The numbers that follow are not calculations or measurements: all are machine-learned estimates of what the specified method would give. Some random noise has been added.

At the ML-HSE06 level, the binding energy (cost of moving the two defects far apart, all species neutral) for the Au interstitial with a single B interstitial as its nearest neighbour in monoclinic ZrO2 is about 1.8 eV.
For reference, the ML-r2SCAN work of adhesion (energy per area to part the interface into relaxed surfaces, leaving the impurity where the energy is lower) for Pb(001) bonded to NiSi(111) (MnP structure) with B at 1.78 monolayer coverage in between (remark: not checked against measurements) is 0.40 J/m².
At the ML-r2SCAN+rVV10 level, the relaxed separation energy per unit area for Au(001) on rutile-type SnO2(100) with Al at a dose of 3.3e14 cm^-2 between them (remark: this method failed a lab check: a work of adhesion's change between two substrates) is 0.5 J/m².
For an overlayer of Pd(111) on PdCoO2(01-12) (delafossite structure) with O at an areal density of 8.7 nm^-2 at the buried interface (remark: this method has passed no lab check, and failed one on pairs that react), we find the ML-r2SCAN+rVV10 work of adhesion (energy per area to part the interface into relaxed surfaces, leaving the impurity where the energy is lower) to be 1.33 J/m2.
In the ML-HSE06 description of the Al interstitial next to Li occupying one Si site in SiGe (F-43m), the association energy (energy released on pairing, with all species neutral) is about 2.8 eV.
Checked the ML-r2SCAN segregation energy (best interface site versus semiconductor bulk, negative values favour pile-up) for the H_i defect placed at the amorphous Ga2O3-on-Ge(001) interface (remark: an idealized interface; a learned potential made the glass) and got -2.80 eV.
The association energy (energy released on pairing, with all species neutral) that ML-HSE06 assigns to Si2N2O (Cmc21) with a vacancy left by a missing Si atom sitting right next to F substituting for O is about 6.7 eV.
The ML-HSE06 functional places the binding energy (neutral pair relative to its separate neutral parts, positive if bound) for silicon containing Cr on the Si sublattice and a single F interstitial as nearest neighbours at 1.4 eV.
Based on ML-r2SCAN, the energy of segregation (dopant at the optimal interface site minus dopant in the semiconductor) for one Li atom in an interstitial position at the buried interface of Cr3Si (A15)-covered Si(001) (remark: an idealized interface) is estimated at about -1.0 eV.
Based on ML-HSE06, the trap binding energy (last interstitial only, all species neutral, positive if trapped) for B at an interstitial site bound to a vacant site bordered by two N in substitutional positions in Ge is estimated at 4.12 eV.
